Surrogate-model predictions

With ML-estimated DFT-HSE06, we obtain for Sr on W's site next to a vacancy of Se in 2H-WSe2 (P63/mmc) (remark: shallow levels aren't counted) a transition level ε(2-/3-) measured from the VBM of 1.37 eV.
Calculations on a N atom occupying a F lattice site adjacent to an Al atom occupying a Ca lattice site (N_F–Al_Ca) in fluorite calcium fluoride with ML-estimated DFT-HSE06 (remark: shallow levels aren't counted) yield a transition level ε(+/0) measured from the VBM of 3.11 eV.
Calculations on an O vacancy defect adjacent to a Ta atom occupying a La lattice site (Vac_O–Ta_La) in A-type lanthanum oxide with ML-DFT-HSE06 (remark: shallow levels aren't counted) yield a transition level ε(0/-) measured from the VBM of 4.78 eV.
Calculations on interstitial Li adjacent to a Sc atom occupying an Al lattice site (Li_i–Sc_Al) in alpha-alumina with surrogate DFT-HSE06 (remark: shallow levels aren't counted) yield a transition level ε(+/-) measured from the VBM of 6.98 eV.
With estimated DFT-HSE06, we obtain for a Br atom occupying an O lattice site adjacent to a Ba atom occupying a Hf lattice site (Br_O–Ba_Hf) in monoclinic hafnium oxide (P21/c) (remark: shallow levels aren't counted) a transition level ε(4+/3+) measured from the VBM of 0.11 eV.
Calculations on Fe on Al's site next to interstitial vanadium (V, which isn't a vacancy) in wurtzite AlN (P63mc) with ML-predicted DFT-HSE06 (remark: shallow levels aren't counted) yield a transition level ε(+/0) measured from the VBM of 3.17 eV.
With ML-estimated DFT-HSE06, we obtain for interstitial K adjacent to a W atom occupying a Hf lattice site (K_i–W_Hf) in hafnium silicate (I41/amd) (remark: shallow levels aren't counted) a transition level ε(0/-) measured from the VBM of 5.57 eV.
Calculations on a Ti atom occupying a Ga lattice site adjacent to a Cl atom occupying an As lattice site (Ti_Ga–Cl_As) in cubic gallium arsenide with ML-predicted DFT-HSE06 (remark: shallow levels aren't counted) yield a transition level ε(2+/+) measured from the VBM of 0.73 eV.
With estimated DFT-HSE06, we obtain for a Hf atom occupying a Ga lattice site adjacent to a C atom occupying a Ga lattice site (Hf_Ga–C_Ga) in wurtzite gallium nitride (P63mc) (remark: shallow levels aren't counted) a transition level ε(2+/+) measured from the VBM of 2.68 eV.
With ML-DFT-HSE06, we obtain for interstitial Co adjacent to a Li atom occupying a Ga lattice site (Co_i–Li_Ga) in β-gallium oxide (remark: shallow levels aren't counted) a transition level ε(2+/+) measured from the VBM of 0.53 eV.
Calculations on C on Mo's site next to Zn on Mo's site in 2H-MoS2 (P63/mmc) with ML-predicted DFT-HSE06 (remark: shallow levels aren't counted) yield a transition level ε(-/2-) measured from the VBM of 0.58 eV.
Calculations on a Zn vacancy defect adjacent to a Sr atom occupying a Zn lattice site (Vac_Zn–Sr_Zn) in IGZO (P2/m) (modeled as an ordered alloy) with surrogate DFT-HSE06 (remark: shallow levels aren't counted) yield a transition level ε(+/2-) measured from the VBM of 1.31 eV.
With ML-predicted DFT-HSE06, we obtain for Te on O's site next to interstitial Fe in tetragonal SrTiO3 (I4/mcm) (remark: shallow levels aren't counted) a transition level ε(5+/4+) measured from the VBM of 0.93 eV.
With estimated DFT-HSE06, we obtain for a Si atom occupying a Sn lattice site adjacent to an Ag atom occupying a Sn lattice site (Si_Sn–Ag_Sn) in tetragonal rutile tin dioxide (remark: shallow levels aren't counted) a transition level ε(2-/3-) measured from the VBM of 2.15 eV.
Calculations on As on La's site next to Sn on Al's site in rhombohedral LaAlO3 (R-3c) with surrogate DFT-HSE06 (remark: shallow levels aren't counted) yield a transition level ε(-/3-) measured from the VBM of 4.74 eV.
With ML-estimated DFT-HSE06, we obtain for an O vacancy defect adjacent to an As atom occupying an O lattice site (Vac_O–As_O) in α-beryllium oxide (remark: shallow levels aren't counted) a transition level ε(2+/+) measured from the VBM of 2.06 eV.
With ML-DFT-HSE06, we obtain for interstitial Li adjacent to an Y atom occupying a Si lattice site (Li_i–Y_Si) in low quartz (silica) (remark: shallow levels aren't counted) a transition level ε(0/2-) measured from the VBM of 7.44 eV.
With estimated DFT-HSE06, we obtain for Be on Cd's site next to interstitial H in zinc-blende CdTe (F-43m) (remark: shallow levels aren't counted) a transition level ε(+/-) measured from the VBM of 1.33 eV.
With surrogate DFT-HSE06, we obtain for an O vacancy defect adjacent to a Li atom occupying a Zr lattice site (Vac_O–Li_Zr) in zircon-type ZrSiO4 (remark: shallow levels aren't counted) a transition level ε(+/-) measured from the VBM of 1.16 eV.
With surrogate DFT-HSE06, we obtain for a P atom occupying a N lattice site adjacent to a Ga atom occupying a Si lattice site (P_N–Ga_Si) in β-silicon nitride (remark: shallow levels aren't counted) a transition level ε(0/-) measured from the VBM of 1.89 eV.
With estimated DFT-HSE06, we obtain for a Pd atom occupying a Ge lattice site adjacent to a N atom occupying a Ge lattice site (Pd_Ge–N_Ge) in zinc-blende Si0.5Ge0.5 (modeled as an ordered alloy) (remark: shallow levels aren't counted) a transition level ε(0/-) measured from the VBM of 0.5 eV.
With ML-DFT-HSE06, we obtain for interstitial Be adjacent to a Se substitutional (Be_i–Se_Si) in silicon-I (remark: shallow levels aren't counted) a transition level ε(2+/+) measured from the VBM of 0.56 eV.
Calculations on interstitial Co adjacent to a W atom occupying an Al lattice site (Co_i–W_Al) in zinc-blende aluminum arsenide (F-43m) with estimated DFT-HSE06 (remark: shallow levels aren't counted) yield a transition level ε(3+/2+) measured from the VBM of 0.11 eV.
Calculations on an O interstitial adjacent to a Cd atom occupying a Zr lattice site (O_i–Cd_Zr) in monoclinic zirconia with ML-predicted DFT-HSE06 (remark: shallow levels aren't counted) yield a transition level ε(2+/+) measured from the VBM of 0.79 eV.